Estimates for ideal, clean interfaces

ZrH2(101)/LuRh2(110) stack; ML-predicted r²SCAN+rVV10; work of separation 3.15 J/m²